Estimates for ideal, clean interfaces

At the ML-estimated r2SCAN+rVV10 level, SrSn₂As₂ (0001) [R3̄m] on top of LuNbO₄ (221̄) [C2/c] (remark: this method failed a lab check: work of separation) shows a work of interfacial separation of 0.46 J m-2. At the ML-estimated r2SCAN+rVV10 level, ScB₂ (101̄1) [P6/mmm] on top of NbRu (111) [P4/mmm] shows a work of interfacial separation of 4.05 J m-2.